Machine-learning estimates, not calculations

A sulfur–zinc defect pair (S_O–Zn_Si) in zircon (ZrSiO4) was studied in ML-estimated HSE, where its binding energy (positive if they attract) (S_O(+2) + Zn_Si(0) → S_O–Zn_Si(+2)) equals 3.89 eV. A boron–carbon defect pair (B_Mo–C_S) in 2H-molybdenum(IV) sulfide in P63/mmc was studied in ML-predicted HSE (remark: shallow levels aren't counted), where its transition level above valence band (0/-1) equals 0.44 eV. Within ML-estimated HSE, a beryllium–hydrogen defect pair (Be_i–H_i) in magnesia (MgO) is found to have a binding energy (positive if they attract) (Be_i(+2) + H_i(+1) → Be_i–H_i(+3)) of -0.59 eV. A fluorine–rhenium defect pair (F_Te–Re_Zn) in zinc telluride (ZnTe) was studied in ML-predicted HSE, where its binding energy (positive if they attract) (F_Te(+1) + Re_Zn(-1) → F_Te–Re_Zn(0)) equals 0.99 eV. A tellurium–nitrogen defect pair (Te_As–N_i) in gallium(III) arsenide (GaAs) was studied in ML-estimated HSE, where its binding energy (positive if they attract) (Te_As(+1) + N_i(-1) → Te_As–N_i(0)) equals 0.57 eV. Within ML-predicted HSE, a tungsten–vacancy defect pair (W_Ga–Va_N) in gallium(III) nitride (GaN) is found to have a binding energy (positive if they attract) (between neutral defects) of 2.28 eV. Within ML-HSE, Ca on B's site next to Zn on B's site in BN in F-43m is found to have a binding energy (positive if they attract) (Fermi level at the valence band's top) of 0.79 eV. Mn_i diffusion in ordered zinc-blende Si0.5Ge0.5 (q=-1) was studied in ML-HSE, where its migration barrier equals 0.73 eV. Within ML-HSE, a beryllium–indium defect pair (Be_Ge–In_Ge) in germanium (Ge) (remark: shallow levels aren't counted) is found to have a transition level above valence band (-2/-3) of 0.5 eV. Within ML-r²SCAN, carbon-vacancy-assisted migration of carbon-site zirconium in rock-salt titanium monocarbide is found to have a migration barrier of 4.7 eV. Within ML-predicted HSE, a chlorine–sodium defect pair (Cl_C–Na_i) in 3C-carborundum in F-43m is found to have a binding energy (positive if they attract) (Fermi level at mid-gap) of -0.93 eV. Within surrogate HSE, a vacancy–carbon defect pair (Va_O–C_i) in anatase (titania) is found to have a binding energy (positive if they attract) (v_O(+2) + C_i(+4) → v_O–C_i(+6)) of -0.52 eV.